ML-DD-RSH-CAM predicts that the point defect Sn_Lu in GaLuSr2Se5 (space group Cmc21) (remark: further charges may be stable) has a transition level above valence band (+1/0) of 1.5 eV.
ML-DD-RSH-CAM predicts that the point defect H_i in HfSn3O8 (space group Immm) (remark: further charges may be stable) has a transition level above valence band (+1/0) of 4.7 eV.
ML-HSE06 gives the point defect O_i in Ca5Ge3O11 (space group P-1) (remark: further charges may be stable) a transition level above valence band (+1/0) of 0.8 eV.
ML-HSE06 predicts that the point defect Ba_Ag in SnMgAg2S4 (space group I-4) (remark: further charges may be stable) has a transition level above valence band (+1/0) of 1.9 eV.
ML-HSE06 predicts that the point defect Co_O in olivine magnesium orthogermanate (remark: further charges may be stable) has a transition level above valence band (+1/0) of 3.2 eV.
ML-HSE06 predicts that the point defect Be_i in ZnBeO2 (space group P3m1) (remark: further charges may be stable) has a transition level above valence band (+1/0) of 3.9 eV.
ML-r2SCAN with HSE06 band edges predicts that vanadium on the indium site in CuInVSc3O9 (space group P3c1) (remark: further charges may be stable) has a transition level above valence band (+1/0) of 1.2 eV.
ML-r2SCAN with HSE06 band edges gives the point defect H_i in lithium hexahydroaluminate (space group Pna21) (remark: further charges may be stable) a transition level above valence band (+1/0) of 2.8 eV.
ML-HSE06 gives the point defect Hf_Na in Ga2Nb2Li3Na3Si2S4 (space group Fmm2) (remark: further charges may be stable) a transition level above valence band (+1/0) of 0.8 eV.
ML-r2SCAN with HSE06 band edges predicts that the point defect Va_O in gadolinium scandium oxide (space group P63/mmc) (remark: further charges may be stable) has a transition level above valence band (+1/0) of 4.1 eV.
ML-PBE0 gives Mg on Nb's site in CsNbTeO6 (space group P4122) (remark: further charges may be stable) a transition level above valence band (+1/0) of 1.3 eV.
ML-r2SCAN with HSE06 band edges predicts that the point defect F_O in lutetium vanadate (space group I41/amd) (remark: further charges may be stable) has a transition level above valence band (+1/0) of 3.3 eV.
ML-DD-RSH-CAM gives vanadium on the rhodium site in rhodium orthovanadate (space group P2/c) (remark: further charges may be stable) a transition level above valence band (+1/0) of 1.0 eV.
ML-DD-RSH-CAM gives the point defect Va_O in copper indium oxide (space group R-3m) (remark: further charges may be stable) a transition level above valence band (+1/0) of 1.2 eV.
ML-r2SCAN+rVV10 with HSE06 band edges gives the point defect Ga_Nb in NbAgFr2Te4 (space group Fddd) (remark: further charges may be stable) a transition level above valence band (+1/0) of 0.2 eV.
ML-HSE06 gives the point defect Al_Th in Th2CsAs2P (space group P-3m1) (remark: further charges may be stable) a transition level above valence band (+1/0) of 0.3 eV.